Output of a DFT surrogate for materials that may not exist.

When monoclinic Co₅Cu (C2/m, #12) is calculated with ML-r²SCAN, the formation enthalpy is 0.06 eV/atom.